# Approximate values from a learned model for real and hypothetical materials

Task: estimate the ML-r2SCAN+rVV10 with HSE06 band edges result for Ca on In's site in InAl2As3 (Cc) (remark: further charges may be stable).
Answer: acceptor level (0/−) above Ev 0.12 eV

Task: estimate the ML-r²SCAN result for BaTc on amorphous SiO2 (remark: a learned potential made the glass; this method failed a lab check).
Answer: EWF 2.81 eV

Q: What does ML-r2SCAN with HSE06 band edges give for ScPd on Si(111) (remark: this method failed a lab check)?
A: The n-type barrier height is 0.26 eV.

Task: estimate the ML-r²SCAN result for W5Si3 on Si(001), with segregated In.
Answer: specific interfacial energy 1.52 J/m^2

Q: What does ML-r2SCAN+rVV10 give for monoclinic PrGaTe2 (P2_1/m)?
A: The G-modulus is 34.7 GPa.

Q: What does ML-r2SCAN+rVV10 give for triclinic KAg5Cl8 (P-1)?
A: The predicted bandgap is 0.00 eV.

Task: estimate the ML-r2SCAN+rVV10 result for In0.61Zn0.28Hf0.11O1.42 glass (remark: a learned potential made the glass).
Answer: ΔEf -1.98 eV per atom

Task: estimate the ML-r2SCAN+rVV10 result for monoclinic Mn3In3C6Se2S19 (P2_1) (T = 300 K).
Answer: isotopically pure lattice thermal conductivity 1.08 W/(m K)

Task: estimate the ML-r²SCAN result for rhombohedral Hf3UAg12B16Ru4 (R-3).
Answer: G-modulus 66 GPa

Task: estimate the ML-r²SCAN result for Sr8Ca7Zn7Tc2 (C2/m).
Answer: bulk elastic modulus 22.6 GPa

Q: What does ML-r2SCAN+rVV10 give for amorphous C52Si10Hf31Fe7 at 2.914 g/cm³ (remark: a learned potential made the glass)?
A: The ΔEf is -0.08 eV per atom.

Q: What does ML-r²SCAN give for triclinic CaSb6O4(PO4)4 (P-1)?
A: The G-modulus is 23.1 GPa.

Task: estimate the ML-r2SCAN+rVV10 result for C16H10 (P21/c).
Answer: G-modulus 5.8 GPa

Q: What does ML-r2SCAN+rVV10 give for orthorhombic Mg2CdZn2Se5 (Cmc2_1)?
A: The bulk elastic modulus is 57 GPa.

Q: What does ML-HSE06+SOC give for the In0.1875Al0.625Ga0.1875P/Zn0.6875Cd0.3125Se0.5625Te0.4375 heterojunction on Ge(110) (remark: this method failed a lab check)?
A: The valence band lineup (first layer measured from the second layer) is -0.57 eV.

Task: estimate the ML-r²SCAN result for the rhombohedral Mn2Ir3CuIn2(10-17) surface (R3m).
Answer: vacuum work function 4.53 eV

Q: What does ML-r²SCAN give for tetragonal Y2RhAuC (P4/mmm)?
A: The unscreened plasma frequency is 4.40 eV.

Q: What does ML-r2SCAN+rVV10 give for the (101) surface of Ca4P2S (I-42d)?
A: The valence band maximum below the vacuum level is 3.63 eV.

Q: What does ML-r2SCAN with HSE06 band edges give for As-site Si in trigonal Ca3Cu2Zn2As4 (P-3m1) (growth conditions most conducive to defect formation) (remark: further charges may be stable)?
A: The defect formation energy at mid-gap is 0.03 eV.

Task: estimate the ML-r2SCAN+rVV10 result for Rb2SICl5 (I41/acd).
Answer: average electron effective mass 0.74 mₑ

Q: What does ML-HSE06+D3 give for monoclinic GeSbSe2F (C2/m)?
A: The electronic part of the relative permittivity (εel) is 9.9.

Q: What does ML-r²SCAN give for the (103) surface of Pd4Cu3Ga2 (I4/mmm)?
A: The surface energy γ is 1.56 J/m^2.

Task: estimate the ML-r2SCAN+rVV10 with HSE06 band edges result for PbSe(110) [Fm-3m] on top of CuGaSe2(110) [I-42d].
Answer: valence band lineup (film measured from the substrate) 0.06 eV

Task: estimate the ML-r²SCAN result for the orthorhombic Mg2TaO4(0 1 1) surface (Immm).
Answer: valence band maximum below the vacuum level 3.29 eV

Q: What does ML-r2SCAN+rVV10 with HSE06 band edges give for Cd-site Sm in monoclinic Mg2CdTe3 (Cc) (remark: further charges may be stable; 4f levels left out)?
A: The donor level (+/0) above Ev is 2.42 eV.

Task: estimate the ML-HSE06+SOC result for the ZnSeTe (Te content 68.75%)/ZnSe heterojunction on ZnSe0.3125Te0.6875(001) (remark: this method failed a lab check).
Answer: valence band lineup (first layer measured from the second layer) 0.52 eV

Q: What does ML-r2SCAN+rVV10 on a learned potential's paths give for S migration by the vacancy mechanism in CoUS3 (Pnma) (charge: -2, path: the easiest)?
A: The migration barrier Em is 0.71 eV.

Q: What does ML-r2SCAN+rVV10 with HSE06 band edges give for the Nb(110)/BiOBr monolayer contact (remark: this method failed a lab check)?
A: The n-type barrier height is -0.67 eV.

Q: What does ML-r²SCAN give for Al0.44Si0.35Hf0.21O1.78 glass (remark: a learned potential made the glass)?
A: The zero-frequency dielectric constant is 8.2.

Task: estimate the ML-r2SCAN on a learned potential's paths result for Fe vacancy (V_Fe) diffusion in orthorhombic Fe6Co5Si (Imm2) (path: the easiest).
Answer: migration barrier Em 1.17 eV

Q: What does ML-r2SCAN with HSE06 band edges give for Ta-site Ti in monoclinic FeTa2S6 (Cm) (growth conditions most conducive to defect formation) (remark: further charges may be stable)?
A: The defect formation energy at mid-gap is 0.10 eV.

Task: estimate the ML model of a dielectric-dependent hybrid+SOC result for the LaScO3/KSbO3 heterojunction on KNbO3(001) (remark: this method failed a lab check).
Answer: conduction band lineup (second layer measured from the first layer) -4.04 eV